a film of ZrSe3(001) on Lu2O3(110) was studied in ML-r2SCAN+rVV10 with HSE06 band edges, where its valence offset (film less substrate) equals 0.44 eV.
Within ML-r2SCAN+rVV10 with HSE06 band edges, a film of CaHCl(001) on hexagonal MoS2(0001) is found to have a valence offset (film less substrate) of -1.66 eV.
Within ML-r2SCAN+rVV10 with HSE06 band edges, a film of CuBS2(101) on Ge(110) is found to have a valence offset (film less substrate) of -1.14 eV.
a film of MoO3(100) on BaAgP(0001) was studied in ML-r2SCAN+rVV10 with HSE06 band edges, where its valence offset (film less substrate) equals -2.94 eV.
a film of LiCoO2(10-14) on Si(111), lattice match 2 was studied in ML-r2SCAN+rVV10 with HSE06 band edges, where its valence offset (film less substrate) equals -2.00 eV.
Within ML-r2SCAN+rVV10 with HSE06 band edges, a film of Ba2ZrO4(001) on Cu2SnS3(010) is found to have a valence offset (film less substrate) of -1.73 eV.
a film of SrSnO3(001) on CaS(100) was studied in ML-r2SCAN+rVV10 with HSE06 band edges, where its valence offset (film less substrate) equals -1.80 eV.
Within ML-r2SCAN+rVV10 with HSE06 band edges, a film of KLuS2(10-14) on GaSb(110) is found to have a valence offset (film less substrate) of -1.73 eV.
a film of Sr2TiO4(001) on cubic CdS(110), lattice match 2 was studied in ML-r2SCAN+rVV10 with HSE06 band edges, where its valence offset (film less substrate) equals -0.67 eV.
Within ML-r2SCAN+rVV10 with HSE06 band edges, F-43m ZrCoBi(110) on F-43m ScPdSb(110) is found to have a valence offset (film less substrate) of -0.85 eV.
a film of MnO(100) on Bi2SiO5(110), lattice match 3 was studied in ML-r2SCAN+rVV10 with HSE06 band edges, where its valence offset (film less substrate) equals 1.48 eV.
Within ML-r2SCAN+rVV10 with HSE06 band edges, a film of BiOI(001) on Gd3NbO7(010) (remark: 4f levels left out) is found to have a valence offset (film less substrate) of -0.49 eV.
Within ML-r2SCAN+rVV10 with HSE06 band edges, a film of CaIn2P2(10-10) on InP(110) is found to have a valence offset (film less substrate) of 1.46 eV.
Within ML-r2SCAN+rVV10 with HSE06 band edges, a film of KZnF3(110) on CuGaS2(101) is found to have a valence offset (film less substrate) of -3.71 eV.
P-3m1 MgAl2C2(0001) on I-4 ZnAl2Te4(100) was studied in ML-r2SCAN+rVV10 with HSE06 band edges, where its valence offset (film less substrate) equals 1.47 eV.
Within ML-r2SCAN+rVV10 with HSE06 band edges, a film of MgF2(100) on CdTe(100) is found to have a valence offset (film less substrate) of -6.10 eV.
a film of V2O5(001) on Sr2In2O5(100) was studied in ML-r2SCAN+rVV10 with HSE06 band edges, where its valence offset (film less substrate) equals -2.08 eV.
Within ML-r2SCAN+rVV10 with HSE06 band edges, a film of cubic ZrO2(110) on rhombohedral MoS2(0001) is found to have a valence offset (film less substrate) of -0.84 eV.
Within ML-r2SCAN+rVV10 with HSE06 band edges, a film of MgI2(0001) on AgScSe2(10-12) is found to have a valence offset (film less substrate) of -1.71 eV.
a film of CaSe(100) on Cr2O3(01-12) was studied in ML-r2SCAN+rVV10 with HSE06 band edges, where its valence offset (film less substrate) equals 1.56 eV.
Within ML-r2SCAN+rVV10 with HSE06 band edges, a film of AlO2H(100) on CuInSe2(110) is found to have a valence offset (film less substrate) of -3.16 eV.
Within ML-r2SCAN+rVV10 with HSE06 band edges, a film of MgS(100) on CaS(100) is found to have a valence offset (film less substrate) of -0.08 eV.
Within ML-r2SCAN+rVV10 with HSE06 band edges, a film of NaCl(100) on Te3SeO8(001) is found to have a valence offset (film less substrate) of -0.39 eV.
Within ML-r2SCAN+rVV10 with HSE06 band edges, a film of Ba2BiSbO6(10-14) on InGaO3(11-20) is found to have a valence offset (film less substrate) of 1.76 eV.